Machine-learning estimates, not calculations

zinc-blende ZnSe (F-43m, cubic), P interstitial migration, +1 charge state | ML-estimated DFT (r2SCAN) | migration barrier 0.72 eV
SiC (F-43m), O migration by the interstitial mechanism, 3C, charge +2 | ML-estimated DFT (r2SCAN) | migration barrier 3.25 eV
anatase TiO2 (I41/amd, tetragonal), Sn interstitial migration, neutral | estimated hybrid DFT (HSE06) | migration barrier 1.06 eV
ZrO2 (P42/nmc), B migration by the interstitial mechanism, tetragonal, charge +1 | ML-estimated DFT (r2SCAN) | migration barrier 1.13 eV
β-Ga2O3 (C2/m, monoclinic), Ga-vacancy-assisted migration of Ga-site Ni, -4 charge state | estimated hybrid DFT (HSE06) | migration barrier 1.88 eV
rock-salt MgO (Fm-3m, cubic), Mg-vacancy-assisted migration of Mg-site As, -1 charge state | ML-estimated DFT (r2SCAN) | migration barrier 2.55 eV
In2O3 (Ia-3), W migration by the interstitial mechanism, bixbyite, charge +2 | ML-DFT (r2SCAN) | migration barrier 1.83 eV
monoclinic HfO2 (P21/c, monoclinic), Cd interstitial migration, +2 charge state | ML-DFT (r2SCAN) | migration barrier 2.56 eV
zinc-blende AlAs (F-43m, cubic), Al-vacancy-assisted migration of Al-site Cd, -4 charge state | ML-predicted DFT (r2SCAN) | migration barrier 1.9 eV
TaN (P-6m2), Na migration by the vacancy mechanism, WC-type, on Ta's site, paired with a vacancy of Ta | ML-predicted DFT (r2SCAN) | migration barrier 3.47 eV
orthorhombic YF3 (Pnma, orthorhombic), Ca interstitial migration, +2 charge state | surrogate DFT (r2SCAN) | migration barrier 1.57 eV
zinc-blende CdTe (F-43m, cubic), C interstitial migration, +4 charge state | ML-predicted hybrid DFT (HSE06) | migration barrier 1.37 eV
zinc-blende BAs (F-43m, cubic), B-vacancy-assisted migration of B-site Zr, +1 charge state | surrogate DFT (r2SCAN) | migration barrier 4.04 eV
θ-Al2O3 (C2/m, monoclinic), Bi interstitial migration, +5 charge state | ML-hybrid DFT (HSE06) | migration barrier 2.57 eV
BeO (P63mc), Pt migration by the interstitial mechanism, wurtzite, charge 0 | ML-estimated hybrid DFT (HSE06) | migration barrier 1.1 eV
cuprite Cu2O (Pn-3m, cubic), Br interstitial migration, +1 charge state | ML-estimated DFT (r2SCAN) | migration barrier 0.41 eV
diamond-cubic C (Fd-3m, cubic), C-vacancy-assisted migration of C-site Ti, -1 charge state | estimated hybrid DFT (HSE06) | migration barrier 8.41 eV
rutile SnO2 (P42/mnm, tetragonal), Pd interstitial migration, +4 charge state | ML-estimated hybrid DFT (HSE06) | migration barrier 1.67 eV
GaSb (F-43m), Au migration by the interstitial mechanism, zinc-blende, charge +1 | surrogate DFT (r2SCAN) | migration barrier 0.34 eV
ZnO (P63mc), Co migration by the interstitial mechanism, wurtzite, charge +1 | surrogate DFT (r2SCAN) | migration barrier 0.75 eV
ordered crystalline InGaZnO4 (P2/m, monoclinic), As interstitial migration, +1 charge state | ML-estimated DFT (r2SCAN) | migration barrier 0.95 eV
SnO (P4/nmm), Zr migration by the interstitial mechanism, tetragonal, charge +4 | surrogate hybrid DFT (HSE06) | migration barrier 1.27 eV
zircon-type HfSiO4 (I41/amd, tetragonal), C interstitial migration, neutral | ML-DFT (r2SCAN) | migration barrier 1.67 eV
zircon-type ZrSiO4 (I41/amd, tetragonal), Se interstitial migration, +4 charge state | ML-estimated hybrid DFT (HSE06) | migration barrier 2.03 eV
garnet Y3Al5O12 (Ia-3d, cubic), O-vacancy-assisted migration of O-site Cl, +3 charge state | ML-estimated DFT (r2SCAN) | migration barrier 2.12 eV
orthorhombic Si2N2O (Cmc21, orthorhombic), Ru interstitial migration, neutral | ML-predicted hybrid DFT (HSE06) | migration barrier 0.76 eV
zinc-blende ZnTe (F-43m, cubic), W interstitial migration, +3 charge state | estimated DFT (r2SCAN) | migration barrier 1.43 eV
diamond-cubic Ge (Fd-3m, cubic), Mn interstitial migration, +1 charge state | ML-estimated DFT (r2SCAN) | migration barrier 0.31 eV
zinc-blende GaP (F-43m, cubic), Re interstitial migration, +3 charge state | ML-predicted hybrid DFT (HSE06) | migration barrier 1.78 eV
Pt (Fm-3m), Be migration by the vacancy mechanism, fcc, on Pt's site, paired with a vacancy of Pt | estimated DFT (r2SCAN) | migration barrier 0.91 eV
zinc-blende GaAs (F-43m, cubic), Cr interstitial migration, +2 charge state | ML-estimated DFT (r2SCAN) | migration barrier 0.63 eV
bulk 2H-WSe2 (P63/mmc, hexagonal), B interstitial migration, -1 charge state | surrogate hybrid DFT (HSE06) | migration barrier 1.32 eV